Output of a DFT surrogate for known or invented materials

F on S's site in Ga2SnS [I-42d] was studied in an ML model of the study of a defect (r2SCAN, against HSE06's band edges) (remark: further charges may be stable), where its defect formation enthalpy at mid-gap E_F under the growth conditions most favourable to the defect equals 1.28 eV.
Within ML-r2SCAN, northupite (Na3Mg(CO3)2Cl) is found to have an ε_∞ (r2SCAN) of 2.30.
Within ML-r2SCAN+rVV10 with HSE06 band edges, the interface between Hf(0001) and CaWO4(001) (scheelite type) is found to have an n-type barrier height of 1.00 eV.
Within ML-r2SCAN, Mg8Be13Si7Te14Rh7 [P21/c] is found to have an estimated electronic band gap of 0.00 eV.
Within ML-r2SCAN+rVV10, RbPbPO4 [P21/m] is found to have an average linear thermal expansion coefficient at room temperature of 19.2 ppm/K.
A V_O center in Fe3AlO6 [P-1] (defect formation energy minimized over growth conditions) was studied in ML-r2SCAN with HSE06 band edges (remark: further charges may be stable), where its midgap formation energy equals 1.08 eV.
Within ML-r2SCAN, the amorphous SiO2/HfO2 interface modified by an oxide layer of 75 at.% Sn and 25 at.% Tb on a cation basis (remark: a learned potential made the glass; this method failed a lab check; the HfO2 is largely crystalline) is found to have a threshold-voltage change (ΔV_TH) of -0.108 V.
A pair of Sc_Cr and Cr_Sc antisite defects in ScCrS3 [Pnma] (charge: 0) was studied in ML-r2SCAN+rVV10, where its defect formation energy E_form of a closely spaced antisite pair equals 1.01 eV.